Within ML-r²SCAN, CuAl₂ on a H-terminated diamond(100) substrate is found to have a specific interface energy γ_i of 1.47 J m⁻².

Within ML-r²SCAN, La₂Sb on an O-terminated diamond(100) substrate is found to have a specific interface energy γ_i of -5.49 J m⁻².

Within ML-r²SCAN, Zr3Au on N-terminated diamond(001) is found to have a specific interface energy γ_i of 1.45 J m⁻².

Mg₂La on a GaAs(110) substrate was studied in ML-r²SCAN, where its specific interface energy γ_i equals -1.38 J m⁻².